Approximate values from a learned model for possibly hypothetical materials (not simulated directly).

Task: estimate the ML-DFT (r2SCAN) result for CaAs2Se4 in #15.
Answer: elastic constant (C13) 15 GPa

Q: What does ML-r²SCAN+rVV10 give for Sc9Mn7Cu7Te23S in #15?
A: The elastic constant (C13) is 36 GPa.

Q: What does ML-DFT (r2SCAN) give for the Mg-Zr-Al compound MgZr12Al3 in #187?
A: The elastic constant (C13) is 55 GPa.

Task: estimate the ML-r²SCAN+rVV10 result for B28H24N2S2 in #2.
Answer: elastic constant (C13) 11 GPa

Q: What does ML-DFT (r2SCAN) give for Ca12Ni6IrAu2C6N21 in #156?
A: The elastic constant (C13) is 59 GPa.

Task: estimate the ML-DFT (r2SCAN) result for CaV4SbN2 in #123.
Answer: elastic constant (C13) 53 GPa

Q: What does ML-DFT (r2SCAN) give for the chromium phosphide CrP2 in #15?
A: The elastic constant (C13) is 58 GPa.

Q: What does ML-DFT (r2SCAN) give for Sr4HgO5 in I4?
A: The elastic constant (C13) is 53 GPa.

Q: What does ML-DFT (r2SCAN) give for the praseodymium thulium oxide PrTm3O6 in #11?
A: The elastic constant (C13) is 113 GPa.

Task: estimate the ML-r²SCAN+rVV10 result for AgPoBiSe4 in #74.
Answer: elastic constant (C13) 45 GPa

Task: estimate the ML-DFT (r2SCAN) result for LaPdPtP2 in I-4m2.
Answer: elastic constant (C13) 112 GPa

Task: estimate the ML-r²SCAN+rVV10 result for the yttrium indium sulfide Y2InS in #166.
Answer: elastic constant (C13) 54 GPa